Estimates, from a fitted model

For each compound: ML-estimated dielectric constant; ML-estimated energy gap [eV]; ML-estimated highest optical phonon frequency [cm⁻¹]
Ba2YbTa0.75Nb0.25Dy0.018O6.036 = 31.8, 4.01, 769
HfMg2O26Rb4Si10 = 6.5, 7.06, 1154
tetragonal CuInLaO4 (I4/mmm, tetragonal) = 20.4, 1.73, 630
Nb2BeBr2O5 = 11.8, 2.86, 1093
HNaO4W = 6.0, 4.73, 1800
Ce2In6Mg3O27Pb6 = 21.3, 2.60, 663
PbSn0.6Ti0.4O3 = 690, 3.26, 707
GdHfO6Ta = 25.6, 4.60, 829
orthorhombic As0.6P0.4 (Cmce, orthorhombic) = 15.8, 0.14, 393
In0.94Ga0.06Se0.99 = 10.6, 1.33, 240
O6ScTaZn2 = 23.6, 4.34, 781
La0.7Ba0.3TiO3 = 51, 2.13, 729
Ga0.9Sc0.1N = 10.9, 3.46, 720
In2SnCoO6 = 13.0, 2.22, 672
Cu7EuO12 = 31.7, 0.43, 621
Ca3CoNb2O9 = 25.7, 2.47, 809